However they are worded, all statements below give machine-learned estimates of the named method's results, not calculations or measurements. Some random noise has been added.

Evaluating the relaxed work of separation for a film of Al(111) on B-ended TaB2(0001) (aluminium diboride structure) with 1.7 atoms of S per square nanometre at the interface (remark: not checked against measurements) with ML-DFT-r2SCAN gives 0.88 J/m².
System: K(110) on TiN(110) (rock salt structure) with S at a dose of 1.1e15 cm^-2 where the two meet (remark: not checked against measurements); functional: ML-DFT-r2SCAN; relaxed adhesion energy (work per area to split the interface, minimized over which surface keeps the impurity): 1.9 J/m².
ML-DFT-r2SCAN predicts the work of separation (relaxed separated slabs minus the joined interface, per unit area, with the impurity on its preferred side) for the In(101)/Ni2Si(210) (Co2Si structure) interface after the addition of 4.0 atoms of B per square nanometre (remark: not checked against measurements) to be 1.37 J/m².
When an interface holding Ti impurities at 2.7e14 cm⁻² between RuAl(110) and MoC(10-10) (tungsten carbide structure) (remark: not checked against measurements) is treated with ML-DFT-r2SCAN, the relaxed film-substrate work of separation is 2.8 J/m².
In the ML-DFT-r2SCAN description of TiN(001) on Ta-ended Ta2AlC(0001) (211 MAX structure) with 11.2 N atoms per square nanometre between them (remark: not checked against measurements), the film-substrate work of separation (including relaxation, with the impurity remaining on the surface where it is more stable) is 0.56 J/m².
ML-DFT-r2SCAN | the interface between W(110) and ZrC(110) (rock salt structure) containing F at a dose of 4.8e14 cm^-2 (remark: not checked against measurements) | work of separation after relaxation | 3.3 J/m²
ML-DFT-r2SCAN predicts the relaxed work of adhesion for the RuAl(110)/CaF2(110) (fluorite structure) interface after the addition of Cl at a dose of 7.2e14 cm^-2 (remark: not checked against measurements) to be 0.0 J/m².
The film-substrate work of separation (including relaxation, with the impurity remaining on the surface where it is more stable) obtained with ML-r2SCAN+rVV10 for WO2(111) (tugarinovite structure) covered first with an amount of O equivalent to 2.14 ML and then with Sb(0001) (remark: this method has passed no lab check, and failed one on pairs that react) is 0.7 J/m².
We report the ML-DFT-r2SCAN relaxed work of adhesion for a layer of In(101) on a substrate of N-ended Ta2N(-12-11) (ε-Fe2N structure) with H impurities at 1.4e15 cm⁻² sandwiched between them (remark: not checked against measurements) as 0.5 J/m².
The ML-DFT-r2SCAN relaxed separation energy per unit area for the interface between Pt(001) and La2SiO5(100) (X1 oxyorthosilicate structure) containing S impurities at 1.1e15 cm⁻² (remark: not checked against measurements) is 0.3 J/m².
Our ML-r2SCAN+rVV10 estimate of the relaxed separation work (lower of the values for leaving the impurity on the film or on the substrate) for the In(101)/SrMoO3(110) (cubic perovskite structure) stack with an amount of S equivalent to 0.58 ML between the layers (remark: this method has passed no lab check, and failed one on pairs that react) is about 1.3 J/m².
The relaxed separation energy per unit area that ML-DFT-r2SCAN assigns to NiAl(110)/MgF2(100) (rutile structure) with 3.6 F atoms per square nanometre between film and substrate (remark: not checked against measurements) is about 0.7 J/m².
Next is Ti(0001) deposited over 6.7 atoms/nm² of H on AlF3(10-10) (rhombohedral trifluoride structure) (remark: not checked against measurements), where ML-DFT-r2SCAN puts the relaxed work of separation at 1.2 J/m².
Within the ML-DFT-r2SCAN approximation, the film-substrate work of separation (including relaxation, with the impurity remaining on the surface where it is more stable) for NiGe(210) (MnP structure) covered first with B at a dose of 1.1e15 cm^-2 and then with Cr(110) (remark: not checked against measurements) takes the value about 2.8 J/m².
If ML-r2SCAN+rVV10 is used for Na(110) bonded to ZrO2(210) (polar orthorhombic hafnia structure) with a sheet density of 1.1e15 Cl atoms per cm² in between (remark: this method failed a lab check: a work of adhesion's change between two substrates), the resulting relaxed adhesion energy (work per area to split the interface, minimized over which surface keeps the impurity) is about 1.2 J/m².
